Properties predicted by machine learning for real and hypothetical materials (not simulated directly).

We ran ML-HSE06 with spin–orbit coupling on the MgS1−xSex (x = 0.9375)/In0.125Al0.875P0.1875Sb0.8125 heterojunction, pseudomorphic on GaAs0.125Sb0.875(110) (remark: this method failed a lab check) and found that its conduction band lineup (In0.125Al0.875P0.1875Sb0.8125 measured from MgS0.0625Se0.9375) is 0.2 eV. We ran ML-r2SCAN+U and HSE06 on monoclinic Co2P2O7 in P21/c and found that its static dielectric constant ε0 is 8. We ran ML-r2SCAN+rVV10 on C2H6CaO6 in P21/c and found that its CBM effective mass is 5 m₀. We ran ML-r²SCAN on Sr4Zn3In in I4/mmm and found that its plasma energy is 4.2 eV. When Ba2Si3 in Cmcm is calculated with ML-r²SCAN, the ΔHf is -0.5 eV atom⁻¹. When Ge diffusion via vacancies in orthorhombic Ca5Ge6 in Cmmm (path: the easiest) is calculated with ML-r2SCAN on a learned potential's paths, the migration barrier is 0.8 eV. When triclinic Ca2PaBiO6 in P-1 is calculated with ML-r²SCAN, the hole effective mass is 1.7 m₀. When a (0001)-oriented surface of hexagonal Sr5In5Si in P-6m2 is calculated with ML-r2SCAN+rVV10, the specific surface energy is 0.7 J m-2. When amorphous Sb54Mg46 oxynitride with 7% N is calculated with ML-r²SCAN (remark: a learned potential made the glass), the ΔE_form is -2.1 eV atom⁻¹. When In0.4375Al0.5625P0.625Sb0.375/AlP on InP(110) is calculated with ML-HSE06 with spin–orbit coupling (remark: this method failed a lab check), the valence band lineup (In0.4375Al0.5625P0.625Sb0.375 measured from AlP) is 0.6 eV. When the amorphous SiO2/HfO2 interface modified by an oxide layer of 75 at.% V and 25 at.% Ga on a cation basis is calculated with ML-r²SCAN (remark: a learned potential made the glass; this method failed a lab check; the HfO2 is largely crystalline), the change in threshold voltage is -0.11 V. We ran ML-HSE06 on perovskite HoCoO3 and found that its high-frequency dielectric constant ε∞ is 5.6. We ran ML-r2SCAN with HSE06 band edges on interstitial Be in rhombohedral BeTiO3 in R-3 (under the most favorable growth conditions for the defect) (remark: further charges may be stable) and found that its midgap formation energy is -1.2 eV. We ran ML-r²SCAN on U4MnCo8Si4 in C2/m and found that its ΔHf is -0.4 eV atom⁻¹. When CoTe (2L) is calculated with ML-r2SCAN+rVV10 (remark: this method failed a lab check), the work of adhesion (Wad) is 0.37 J m-2. When a (221)-oriented surface of cubic Rh2CuIn in Fm-3m is calculated with ML-r²SCAN, the specific surface energy is 1.9 J m-2. When cubic NbRuNiZn in F-43m is calculated with ML-r²SCAN, the estimated energy gap is 0.0 eV. When KNbO3/NaTa0.5Sb0.5O3 on YInO3(001) is calculated with an ML model of a dielectric-dependent hybrid with spin–orbit coupling (remark: this method failed a lab check), the conduction band lineup (NaTa0.5Sb0.5O3 measured from KNbO3) is 1.3 eV. When monoclinic Ba4CaCu2O6(CO3) in Cm is calculated with ML-r2SCAN+U, the modulus of rigidity is 34 GPa. When the (110) surface of V3Ga5Te3S4 in P21 is calculated with ML-r2SCAN+rVV10, the ionisation energy is 4.9 eV. We ran ML-r²SCAN on a (010)-oriented surface of orthorhombic Ta2Pd6Al in Fmmm and found that its work function Φ is 4.7 eV. When a (110)-oriented surface of tetragonal PaTe in I41md is calculated with ML-r2SCAN+rVV10, the work function Φ is 3.2 eV. We ran ML-r²SCAN on S at infinite dilution in Nb and found that its heat of solution with respect to the pure elemental solute is -1.0 eV. We ran ML-r²SCAN on tetragonal TiMnSn2Te2 in I4/mmm and found that its modulus of rigidity is 32 GPa.